These calculated values have been blurred a little, so none is exact.

For vacancy-mediated Cu diffusion on the Mo sublattice in cubic Mo (Im-3m, bcc), we find the approximate r²SCAN migration barrier for 3D diffusion to be about 0.9 eV.
As for N diffusing interstitially in cubic ZnS (F-43m, zinc-blende, q=+1, unpaired electrons: 2) (remark: If the spin changes on the way, to 0 unpaired electrons, the barrier in r2SCAN could be as low as 1.32 eV; If the spin changes on the way, to 0 unpaired electrons, the barrier in HSE06 could be as low as 1.35 eV; In r2SCAN, in the smaller cell, this record's own spin lies at only 1.59 eV at the highest saddle of the path with 0 unpaired electrons), the migration barrier for 3D diffusion with approximate HSE comes out at 2.06 eV.
[approximate HSE] The binding energy (neutral pair from neutral constituents, positive means attraction) for Ge on Si's site next to Hf on Si's site in beta-Si3N4 (P63/m) is about -0.54 eV.
System: substitutional C on the As site at the In0.5Al0.5As/In0.5Ga0.5As(001) interface (0.72×10¹⁴ cm⁻²); functional: approximate r²SCAN; segregation energy from bulk In0.5Ga0.5As: about -0.23 eV.
Property: binding energy (neutral pair from neutral constituents, positive means attraction); system: substitutional Sb next to interstitial O in c-Si; approximate HSE value: -0.08 eV.
In the case of N on O's site next to Sn on Zn's site in wurtzite ZnO (P63mc), the minimum computed energy of the pair at 3.79 Å relative to the pair at its shortest separation (total charge +1) from approximate r²SCAN is about 0.85 eV.
The approximate r2SCAN+rVV10 with HSE06 band edges data give the barrier height for holes going from ZrSeS to PbBi2Te4 for a bilayer with PbBi2Te4 on top of ZrSeS (remark: this method failed a lab check: barrier for holes) as -0.63 eV.
The energy change on moving the impurity from bulk germanium to the interface for substitutional Tl on Ge or Si sites at the Ge/Si(111) interface (1.95×10¹⁴ cm⁻²), according to approximate HSE, is about 0.01 eV.
For vacancy-mediated Mg diffusion on the Cu sublattice in cubic Cu (Fm-3m, fcc), the migration barrier for 3D diffusion expected from approximate r²SCAN is about 0.7 eV.
We consider R-3m PtCoO2(0001) on Fd-3m MgIn2S4(100) (remark: this method failed a lab check: a barrier's change between two metals on one substrate), for which the approximate r2SCAN+rVV10 with HSE06 band edges electron injection barrier is 1.15 eV.
For the migration energy in the (0 0 1) plane of Fe diffusing interstitially in hexagonal AlN (P63mc, wurtzite, q=+2) (remark: At the highest saddle the closed shell isn't the lowest electronic state; If the spin changes on the way, to 4 unpaired electrons, the barrier in r2SCAN could be as low as 1.30 eV; In HSE06 the form with 4 unpaired electrons is 0.10 eV lower, and its own barrier is 1.11 eV; If the spin changes on the way, to 2 unpaired electrons, the barrier in r2SCAN in the smaller cell could be as low as 1.97 eV), approximate r²SCAN yields about 2.69 eV.
The approximate r2SCAN+rVV10 with HSE06 band edges data give the barrier height for holes going from PtTeS to InSe for a bilayer with InSe on top of PtTeS (remark: this method failed a lab check: barrier for holes) as -0.16 eV.
Using approximate HSE, we find that the energy difference, interfacial interstitial minus principal interface site for an interstitial fluorine atom at the interface of AlAs grown on (001)-oriented GaAs (1.56×10¹⁴ cm⁻²) is 0.01 eV.
The approximate HSE value of the metastable charge-state transition level (0/-) under the CBM for S replacing N next to the N self-interstitial in w-AlN is about 0.3 eV.
For reference, the approximate r²SCAN binding energy (Ge_{Al}⁺ + v_{O}²⁺ -> (Ge_{Al}–v_{O})³⁺, positive means attraction) for Ge on Al's site next to a vacancy of O in alpha-Al2O3 (R-3c) (remark: Ge_Al–v_O can rearrange into a lower defect) is -1.15 eV.
Within the approximate r²SCAN approximation, the unrelaxed interfacial separation energy per unit area for a-ZrO2 covered by crystalline V3TiN4 (remark: a learned potential made the glass) takes the value about 2.44 J m⁻².
We report the approximate HSE [0 1 0] migration barrier for Co migration by the interstitial mechanism in Al2O3 (C2/m, θ-phase, charge 0, unpaired electrons: 1) as 0.1 eV.
[approximate r2SCAN+rVV10 with HSE06 band edges] The barrier height for holes going from CaZrO3 to SrMg2Sb2 for trigonal SrMg2Sb2 (0001) covered by orthorhombic CaZrO3 (010) is -4.44 eV.
